Approximate values from a learned model for materials that may not exist (not first-principles results):

monoclinic N3NbTa4W56 (Pm) | ML-r²SCAN | interband ε2 at 5 eV: 21.1
tetragonal NiRuV2 (I4/mmm) | ML-r²SCAN | real relative permittivity (n² − k²) at 633 nm: -0.1
orthorhombic Ga5Hf6Zn (Cmmm) | ML-r²SCAN | reflectivity at 633 nm: 48.5 %
cubic Al4As2Bi6CaSr5 (P213) | ML-r2SCAN+rVV10 | elastic modulus c44: 20.9 GPa
PbMgSeO6 (P321) | ML-r²SCAN | magnetization M: 0.000 μB per atom
rhombohedral F6MgPb (R-3) | ML-r²SCAN | effective mass of conduction electrons within the a–b plane: 0.93 m₀
Mn4GaNiC2 (P-6m2) | ML-r²SCAN | lowest plasmon energy ħω_pl: 12.4 eV
tetragonal Pr5Tl3 (I4/mcm) | ML-r²SCAN | V/N: 31.7 Å^3/atom
tetragonal CoCrP2Pd (I-4m2) | ML-r²SCAN | spectral width of the hyperbolic regime: 0.000 eV
film of fluorite-type mercuric fluoride (110) on rhombohedral magnesium cyanamide (01-12) | ML-r2SCAN+rVV10 | closest atomic contact across the interface: 1.93 angstrom
orthorhombic CdCs4Cu3F14K2 (Fmm2) | ML-r²SCAN | density ρ: 4.75 g cm⁻³
monoclinic Cs6H6Se2Te (C2) | ML-r2SCAN with spin–orbit coupling | linear-in-k valence-band spin-splitting parameter: 0.1072 eV Å
trigonal Ba3Mo2N6 (P3c1) | ML-r²SCAN | ΔE(VB1–VB2): 0.013 eV
Mg3Be3RhN5 (I41/a) | ML-r2SCAN with spin–orbit coupling | energy separation of the spin-split conduction bands: 0.0 meV
hexagonal CrCu15S20Sn4 (P-62m) | ML-r2SCAN+rVV10 | energy by which FM order is favored over the best competing order: 0 meV per magnetic atom
orthorhombic AuCu2Ni2Pt (Cccm) | ML-r²SCAN | interband ε2 at 2 eV: 19.4